The following values are all machine-learning estimates of the named functional's results, rather than calculations or measurements. Some random noise has been added.

For the TiAl(101)/X1 oxyorthosilicate-type La2SiO5(-101) interface after the addition of 9.7e14 atoms/cm² of C (remark: not checked against measurements), we find the ML-r2SCAN relaxed work of separation to be 0.7 J/m2.
ML-r2SCAN puts the bulk-to-interface segregation energy for substitutional N located at the Si(110)/TiAl boundary (remark: an idealized interface) at -2.91 eV.
The predicted segregation energy (best interface site versus semiconductor bulk, negative values favour pile-up) for B at an interstitial site at the Si(110) face beneath a layer of EuSi2 (ThSi2 type) (remark: an idealized interface), using ML-r2SCAN, is -3.7 eV.
The value we adopt for the ML-r2SCAN impurity-modified work of separation of a film of In(101) on LiF(110) (rock salt structure) with 3.7e14 atoms/cm² of Si at the interface (remark: not checked against measurements) is about 0.2 J/m².
Note that the ML-HSE06 pair binding energy (neutral charge states, negative if unbound) for the Bi-on-Si substitution directly beside an interstitial Ag atom in SiGe, ordered as zinc blende (the real alloy is random) is about 0.4 eV.
Based on ML-r2SCAN, the interface segregation energy (referenced to the dopant inside the semiconductor, negative if the best interface site attracts it) for Bi occupying one Si site at the interface that Si(111) forms with Sb (arsenic type) (remark: an idealized interface) is estimated at -1.13 eV.
When the interface between Fe(110) and RuSi(110) (caesium chloride structure) containing 5.6 atoms/nm² of Cl (remark: this method has passed no lab check, and failed one on pairs that react) is treated with ML-r2SCAN+rVV10, the interfacial work of separation is about 0.7 J/m2.
ML-HSE06 | an interstitial C atom held at a monovacancy with one As substituted in its first shell in Si (Fd-3m) | incremental binding energy (separate cluster and interstitial minus the combined complex, all neutral) | about 5.1 eV
According to ML-HSE06, the pair binding strength (energy by which the neutral pair lies below its separate neutral constituents) for the P_O substitutional defect directly beside Na at an interstitial site in anatase TiO2 equals 1.92 eV.
We consider interstitial Pd at the buried interface of Er-covered Si(111) (remark: an idealized interface), for which the ML-r2SCAN segregation energy (final minus initial energy as the dopant leaves the semiconductor interior for the best interface site) is -2.09 eV.
